Estimates, from a fitted model

# ML-estimated refractive index; ML-estimated bulk modulus B [GPa]; ML-estimated band gap [electron-volts]; ML-estimated Debye characteristic temperature [K]
Br3Cd2Cl4Rb2Tl 1.79 19 3.77 146
H2Sn 2.35 11 3.60 191
MnCuAs2O7 (P21/c) 1.88 63 2.46 365
Cl3GdO9 1.63 34 6.46 267
I3O18Pb2Tl3V4 2.20 40 2.40 218
VC5ON6H5Br 1.76 14 2.53 257
Cr3Na2O12Zn2 1.99 47 2.17 366
As2O8Sr3 1.74 80 5.33 388
BiOBr0.68Cl0.32 2.40 47 2.82 178
As2Br7Ca7Cl 2.09 31 2.86 250
BCl3H3 1.52 7.0 7.40 184
Tb4SbClO8 1.97 130 4.14 390
cubic Al2Fe3Se12Si3 (Ia-3d) 2.80 47 1.49 249
Ba3MnCs3I9O19 1.97 35 2.41 177
BaSm2Sc2O7 2.08 140 5.01 471
Rb2Pd0.04Pt0.96Cl6 1.81 14 2.07 152
AsCKO 1.90 16 2.86 197
HICl2 1.97 7.4 2.57 130
cubic Ag2Ca2O12S3 (P2_13) 1.64 56 4.91 331
AsCs3S3 1.94 15 3.04 138
Ba2Na3O6Sb 1.82 75 3.82 362
Ag2BaHg2S4 2.69 39 1.81 173
AgCrFH6Se6 2.53 23 1.44 193
CaS4Cu3O12 1.70 37 3.29 323